Rough figures, taken from calculations and perturbed at random.

For a Σ5(310) grain boundary in Mo with C in hole 1 and C in hole 2, in a 2-fold cell, we find the approximate r2SCAN (Ansatz, on a learned potential's structure, coarse mesh) per-defect segregation energy to be about -2.15 eV.
For a Σ11(332) grain boundary in Mo with O for its roomy atom and S for its tight atom, we find the approximate r²SCAN per-defect segregation energy to be -1.62 eV.
For a Σ5(310) grain boundary in W with C in hole 1 and H in hole 2, in a 2-fold cell, the per-defect segregation energy at the approximate r²SCAN level of theory is -1.88 eV.
This section concerns the S-decorated Ru (10-13) grain boundary (interstitial site 1 + loose substitutional site), whose per-defect segregation energy in approximate LDA (Quantum ESPRESSO, on a learned potential's structure) is -1.28 eV.
The per-defect segregation energy that approximate r²SCAN assigns to the Mo Σ19(116) GB with interstitial S (site 1) and O (site 2) plus substitutional O (compressed site) is -2.50 eV.
Using approximate r2SCAN (VASP, on a learned potential's structure, grain ang: 15, mesh ang: 45), we find that the per-defect segregation energy for the W Σ3(112) GB with Si substituting for W at the tight site in a 2× supercell is -0.54 eV.
In the approximate r2SCAN (Ansatz, on a learned potential's structure, mesh ang: 32) description of the Si-segregated Σ5(310) boundary in Ir (interstitial position 1), the per-defect segregation energy is -1.25 eV.
The approximate r²SCAN value of the per-defect segregation energy for a Σ11(113) grain boundary in Rh with Si for its tight atom is 0.22 eV.
Using approximate r2SCAN (Ansatz, relaxing), we find that the per-defect segregation energy for a Σ3(111) grain boundary in W with its roomy atom taken out and its tight atom taken out is about -3.77 eV.
For the per-defect segregation energy for a Mo Σ3(111) grain boundary with O at interstitial site 2 (2-fold supercell), the approximate LDA (VASP, on a learned potential's structure) value is -2.41 eV.
Entry for a (10-15) grain boundary in Ru, second form, with O in hole 3: approximate LDA (VASP, on a learned potential's structure) per-defect segregation energy = about -2.3 eV.
The approximate r2SCAN (VASP, on a learned potential's structure, cutoff ev: 450, grain ang: 15, mesh ang: 45, relaxed ang: 10, semicore: True) number for the per-defect segregation energy of a (10-11) ruthenium grain boundary doped with O interstitially in void 2 and substitutionally on the tightly packed Ru site is -2.1 eV.
The value we adopt for the approximate HSE06 (Ansatz, on a learned potential's structure, coarse mesh) per-defect segregation energy of a (11-21) ruthenium grain boundary decorated with S interstitials in voids 1 and 2 and S substitutions on both the dilated and compressed lattice sites is about -2.2 eV.
For reference, the approximate r²SCAN per-defect segregation energy for a Ru (20-21) grain boundary with interstitial C at site 1 and substitutional S at the loose site is -1.52 eV.
Entry for a Mo Σ3(111) grain boundary with C at interstitial site 2 (2-fold supercell): approximate r²SCAN per-defect segregation energy = about -2.19 eV.
The short answer is that the approximate r²SCAN per-defect segregation energy for a Σ5 twist (100) grain boundary in Cu with its roomy atom taken out is -0.30 eV.
For reference, the approximate r²SCAN per-defect segregation energy for a Σ19(116) grain boundary in copper with carbon interstitials at sites 1 and 3 and a third carbon atom replacing the host atom at the spacious site is about -1.07 eV.
The approximate r2SCAN (VASP, on a learned potential's structure, coarse mesh) per-defect segregation energy for the Σ11(113) boundary of molybdenum with B solute in interstice 1 is -3.8 eV.
